Neither calculated nor measured, every value below is a machine-learned model's estimate of what the named method would find. Some random noise has been added.

The predicted interfacial work of separation (both surfaces relaxed, impurity retained by the one that binds it more strongly) for Cd(0001) on LaOBr(001) (matlockite type) with 1.7 atoms of Al per square nanometre where the two meet (remark: this method failed a lab check: a work of adhesion's change between two substrates), using ML-predicted r2SCAN+rVV10, is about 0.2 J m-2.
System: interstitial W added to a vacancy with one S on neighbouring lattice sites in diamond-cubic Ge (Fd-3m) (remark: all defects neutral); functional: ML-predicted DFT-HSE06; stepwise interstitial binding energy: 2.9 eV.
Modelling a defect pair in ML MoTe2 with As at a site normally held by Te next to a vacant Mo site with ML-predicted DFT-HSE06, one finds that the neutral binding energy (referenced to the two isolated neutral defects, positive if pairing is favoured) is 0.87 eV.
The value we adopt for the ML-predicted DFT-r2SCAN relaxed separation work (lower of the values for leaving the impurity on the film or on the substrate) of the CuPd(110)/GeO2(110) (rutile structure) junction incorporating an amount of F equivalent to 0.88 ML (remark: not checked against measurements) is about 0.71 J m-2.
For a complex of a Zr interstitial defect and a Pd interstitial defect in zinc-blende ZnTe, we find the ML-predicted DFT-HSE06 binding energy (positive if they attract) (between neutral defects) to be 1.4 eV.
[ML-predicted DFT-r2SCAN] The interface segregation energy (referenced to the dopant inside the semiconductor, negative if the best interface site attracts it) for the HfW2/Ge(100) heterointerface hosting Be on the Ge sublattice (remark: an idealized interface) is -1.2 eV.
ML-predicted DFT-r2SCAN segregation energy (negative when the best interface site is more stable than a site inside the semiconductor) for the Zr2Si (relaxed from COD 2310931)/Ge(100) heterointerface hosting substitutional Sn on the Ge site (remark: an idealized interface): -0.81 eV.
Evaluating the capture energy (drop in energy on adding one neutral interstitial to the neutral cluster) for an interstitial O atom held at a dopant-vacancy complex of composition Al3V in Ge with ML-predicted DFT-HSE06 gives 4.7 eV.
The table lists the ML-predicted DFT-HSE06 E$_{bind}$ (neutral pair from neutral constituents, positive if bound) for As on Si's site next to interstitial W in diamond cubic Si (Fd-3m) as about 0.2 eV.
The ML-predicted DFT-r2SCAN prediction for the dopant segregation energy (positive if the dopant prefers the semiconductor interior to every interface site) of substitutional S at the interface of a-Al0.6Ti0.4O1.7 on Si(100) (remark: an idealized interface; a learned potential made the glass) is -1.6 eV.
Question: For Bi on Si's site next to interstitial Hf in zinc-blende SiGe (F-43m, an ordered alloy), what is the binding energy (neutral defects, energy cost of separating the pair) in ML-predicted DFT-HSE06? Answer: 0.2 eV.
The ML-predicted DFT-HSE06 value of the binding energy Eb (neutral pair from neutral constituents, energy cost of separating the pair) for the (Nbᵢ–Agᵢ) defect complex in α-tin monoxide is 0.3 eV.
Estimated attachment energy (one extra neutral interstitial joining a neutral cluster, positive if bound) for the complex formed when the F_i defect joins a cluster of three N substituted next to a vacancy in diamond cubic Si (Fd-3m) (ML-predicted DFT-HSE06): 3.6 eV.
Checked the ML-predicted DFT-HSE06 binding energy of the complex for neutral pair from neutral constituents (positive if bound) for P on Zn's site next to interstitial Nb in zinc-blende ZnS (F-43m) and got 4.5 eV.
